Source of all values: a machine-learned model estimating the named method's output, not calculations or measurements. Some random noise has been added.

System: CuPd(110) on RuO2(100) (rutile structure) with C at 6.2 atoms per nm² trapped beneath the film (remark: this method has passed no lab check, and failed one on pairs that react); functional: ML-r2SCAN+rVV10; work of separation (relaxed, with the impurity staying on whichever surface gives the lower energy): about 1.74 J/m2.
Method: ML-r2SCAN; property: interface segregation energy (lowest-energy interface site minus semiconductor bulk site); structure: In on the Si sublattice at the Y2In/Si(001) interface (remark: an idealized interface); value: -1.6 eV.
Property: work of adhesion (energy per area to part the interface into relaxed surfaces, leaving the impurity where the energy is lower); system: a film of Sn(100) on PtSi(210) (MnP structure) with C at an areal density of 2.8 nm^-2 at the interface (remark: not checked against measurements); ML-r2SCAN value: about 1.46 J/m².
The ML-HSE06 result for the complex binding energy (sum of the two neutral formation energies minus that of the neutral pair) of the Fe-on-Ge substitution paired with the Ni-on-Ge substitution at nearest-neighbour distance in quartz-type GeO2 is 1.83 eV.
We consider the amorphous Zr0.9Y0.1O1.95/Si(001) interface with an interstitial Hf atom (remark: an idealized interface; a learned potential made the glass), for which the ML-r2SCAN energy of segregation (dopant at the optimal interface site minus dopant in the semiconductor) is about -1.9 eV.
